Machine-learning estimates, not calculations

Compound & Case & Method & Remark & Result \\
\hline
beta-Si3N4 & nearest-neighbor pair of As substituting for Si and As substituting for Si & ML-estimated HSE06 & shallow levels aren't counted & transition level above valence band (-2/-4) 5.58 eV \\
zinc-blende CdTe & Cl on Te's site next to interstitial Ni & estimated HSE06 & - & binding energy of the neutral pair 0.22 eV \\